Q: What does ML-r2SCAN+rVV10 give for La2O3-ZrO2-SiO2-Al2O3 glass (molar ratio 22.5:42.4:25.2:9.9) (remark: a learned potential made the glass)?
A: The Young's modulus is 98 GPa.

Q: What does ML-r2SCAN+rVV10 give for B0.75H0.25 glass (1.743 g/cm3) (remark: a learned potential made the glass)?
A: The Young's modulus is 149 GPa.